Predictions of a model fitted to DFT

According to ML-r²SCAN+rVV10, In₃Al₈AsP₁₂ (P1, no. 1) (remark: without LO-TO splitting) has a highest optical phonon frequency at Γ of 449 1/cm. At the ML-r2SCAN meta-GGA level, amorphous 30.4Ga₂O₃–29.6Y₂O₃–40SiO₂ (mol%) (remark: a learned potential made the glass) shows a static dielectric constant of 12. According to ML-r²SCAN+rVV10, amorphous 50.3HfO₂–45MgO–4.7Lu₂O₃ (mol%) (remark: a learned potential made the glass) has a density (d) of 7.4 g/cc. At the ML-r²SCAN+rVV10 level, amorphous Zr₀.₃₆Mg₀.₃₄Hf₀.₃O₁.₃₅₆N₀.₂₀₃ (remark: a learned potential made the glass) shows a formation energy per atom of -3.2 eV/atom.